A machine-learned model estimated all of the following values to approximate the stated functional; they are not calculations or measurements. Some random noise has been added.

For the B_i–Si_O complex in baddeleyite (ZrO2), the Eb (neutral pair from neutral constituents, positive if bound) at the ML-estimated DFT-HSE06 level of theory is 1.8 eV.
As for Cl on O's site next to N on O's site in alpha-SnO (P4/nmm), the pairing energy for neutral pair from neutral constituents (positive means attraction) with ML-estimated DFT-HSE06 comes out at 1.0 eV.
Density functional theory with ML-estimated DFT-HSE06 puts the complex binding energy (neutral pair from neutral constituents, > 0 is attractive) for the C-Fe pair (CGa–FeGa) in gallium antimonide at about 0.4 eV.
Our ML-estimated DFT-HSE06 estimate of the binding energy E<sub>b</sub> (energy cost of separating the pair) for neutral defects for C on O's site next to Ni on Ga's site in β-Ga2O3 (C2/m) is 0.4 eV.
Q: What is the ML-estimated DFT-HSE06 binding energy (positive if they attract) (between neutral defects) for a substitutional N impurity at the Sb site paired with a substitutional Au impurity at the Ga site (N_Sb–Au_Ga) in GaSb? A: about -0.2 eV.
For reference, the ML-estimated DFT-HSE06 pair binding energy (neutral defects, positive if bound) for Ba on Mo's site next to interstitial vanadium in 2H-MoS2 (P63/mmc) is 2.37 eV.
ML-estimated DFT-HSE06 puts the pair binding energy (> 0 is attractive) for neutral pair from neutral constituents for a complex of an Al interstitial and a Ge-on-B substitution in zinc-blende AsB at 0.1 eV.
For an extra N atom on the monolayer and a single Na adatom side by side in single-layer MoS2, the binding energy (cost of moving the two defects far apart, all species neutral) expected from ML-estimated DFT-HSE06 is 1.15 eV.
Next is a vacancy of As next to interstitial vanadium in zinc-blende AlAs (F-43m), where ML-estimated DFT-HSE06 puts the binding energy (positive if they attract) (between neutral defects) at 2.66 eV.
Checked the ML-estimated DFT-HSE06 pairing energy (isolated neutral defects minus neutral pair, positive if bound) for a pair of adjacent defects in single-layer WS2 comprising H occupying one S site and H substituting for S and got 0.3 eV.
For the (S_{i}–Ta_{i}) defect complex in cubic Y2O3 (Ia-3), the pair binding energy (energy cost of separating the pair) for neutral defects expected from ML-estimated DFT-HSE06 is about 5.42 eV.
The ML-estimated DFT-HSE06 number for the binding energy E_b (positive if bound) for neutral pair from neutral constituents of Fe on Zn's site next to interstitial Nb in zinc-blende ZnS (F-43m) is 3.7 eV.
This section concerns the first-neighbour pair formed by As at a site normally held by W and an extra Na atom on the monolayer in single-layer WSe2, whose neutral binding energy (referenced to the two isolated neutral defects, positive if pairing is favoured) in ML-estimated DFT-HSE06 is about 2.0 eV.
With the ML-estimated DFT-HSE06 functional, the neutral-pair binding energy for a complex of a single As atom replacing W and an adsorbed Mn atom at nearest-neighbour separation in single-layer WS2 works out to about 4.13 eV.
The predicted complex binding energy for neutral pair from neutral constituents (> 0 is attractive) for a Cd atom occupying an Al lattice site next to a Ru atom occupying an Al lattice site in alpha-aluminum oxide, using ML-estimated DFT-HSE06, is about 1.51 eV.
When the (Fe_i + Bi_Ge) complex in rutile GeO2 (P42/mnm) is treated with ML-estimated DFT-HSE06, the complex binding energy (neutral pair from neutral constituents, isolated defects minus complex) is -0.2 eV.
Entry for Ge_Zn–P_Zn in zinc blende ZnTe: ML-estimated DFT-HSE06 binding energy of the complex for neutral defects (isolated defects minus complex) = 0.5 eV.
ML-estimated DFT-HSE06 | the nearest-neighbour pair of Ba at a site normally held by Mo and Pt occupying one Mo site in single-layer MoS2 | pairing energy (isolated neutral defects minus neutral pair, positive if bound) | about 1.8 eV
